{"compound": "monolayer HfSe2 on Al(111)", "method": "ML-r²SCAN+rVV10", "unrelaxed W_sep [J m-2]": 0.49}
{"compound": "Li3SmAt6", "space_group": "C2/m, #12", "system": "300 K", "method": "ML-r²SCAN+rVV10", "lattice thermal conductivity κ_pure of isotopically pure material [W/m·K]": 0.47}
{"compound": "CoRh(VO4)2", "space_group": "P2_1/m, #11", "method": "ML-r²SCAN+U", "average electron effective mass [mₑ]": 5.8}
{"compound": "Ag4Au5Ga2", "space_group": "Pbam, #55", "method": "ML-r2SCAN meta-GGA", "shear modulus μ [GPa]": 23.4}
{"compound": "YInSCl3", "space_group": "F-43m, #216", "method": "ML-HSE06 hybrid DFT", "estimated Eg [eV]": 1.85}
{"compound": "TaLa2O8", "space_group": "P-4n2, #118", "method": "ML-r2SCAN meta-GGA", "valence-band hole effective mass [mₑ]": 5.8}
{"compound": "cubic lead selenide (111)/rhombohedral gallium oxide (01-12)", "method": "ML-r²SCAN+rVV10", "remark": "this method failed a lab check", "W_sep [J m-2]": 0.49}
{"compound": "ScInSe2S", "space_group": "P-3m1, #164", "method": "ML-HSE06 hybrid DFT", "optical permittivity ε_opt": 6.63}
{"compound": "Hf4Co2In5", "space_group": "Pbam, #55", "system": "(110) surface", "method": "ML-r2SCAN meta-GGA", "workfunction [eV]": 4.25}
{"compound": "Lu0.77La0.23O0.78N0.48 glass", "method": "ML-r²SCAN+rVV10", "remark": "a learned potential made the glass", "density ρ [g/cm3]": 8.60}
{"compound": "film of crystalline scandium on a-Al2O3, interfacial oxygen 2 nm⁻²", "method": "ML-r2SCAN meta-GGA", "remark": "a learned potential made the glass", "rigid work of separation [J m-2]": 4.30}
{"compound": "Y3SiVS7", "space_group": "P6_3, #173", "method": "ML-HSE06 hybrid DFT", "optical permittivity ε_opt": 7.05}
{"compound": "Li2CuO2", "space_group": "Immm, #71", "system": "(011) surface, from the bulk band edges", "method": "ML-r2SCAN meta-GGA", "valence band maximum below the vacuum level [eV]": 3.34}
{"compound": "BiBr3", "space_group": "R-3, #148", "method": "ML-r²SCAN+U+rVV10", "remark": "without LO-TO splitting", "highest phonon wavenumber at q = 0 (without LO–TO splitting) [cm-1]": 175}
{"compound": "α-Ti3AlC2(0001)/orthorhombic thallium fluoroberyllate (001)", "method": "ML-r²SCAN+rVV10", "remark": "this method failed a lab check", "W_sep [J m-2]": 1.92}
{"compound": "LiPH2Se2", "space_group": "C2/m, #12", "method": "ML-G0W0 with spin-orbit coupling", "estimated Eg [eV]": 3.57}